These calculated values have been blurred a little, so none is exact.

Density functional theory with approximate r²SCAN (Ansatz, relaxing) puts the segregation energy per defect for a (10-13) GB in Ru with S substituting for Ru at the site of large Voronoi volume at about -0.74 eV.
Result for Pb substituting for Ge or Si at the Si/Si0.75Ge0.25(001) interface (1.66 × 10¹⁴ atoms per square centimeter) (remark: the alloy is an ordered stand-in), approximate r2SCAN level, energy on the substitutional site in the interior of Si relative to the main interface site: 0.02 eV.
In approximate r²SCAN+rVV10 with HSE06 band edges, the barrier height for holes going from the film to the substrate associated with SiO2 (101) [I-42d] with a tetragonal ZrSiO4 (110) overlayer is -0.06 eV.
Entry for the P–P complex (PSi–PSi) in β-Si3N4 (P6_3/m, hexagonal) (remark: some electrons of P_Si–P_Si(-4) may be the host's own; P_Si–P_Si(-4) may not be converged): approximate r2SCAN transition level ε(2-/4-) measured from the VBM = 4.71 eV.
Modelling hexagonal Ti2AlN (10-10) on top of hexagonal Hf (10-10) with approximate r²SCAN+rVV10, one finds that the W_sep is about 2.6 J/m².
For the pair binding energy (neutral pair from neutral constituents, positive means attraction) for the Ag–vacancy complex (AgCd–VCd) in CdTe (remark: Ag_Cd–v_Cd can rearrange into a lower defect), the approximate HSE06 value is 0.1 eV.
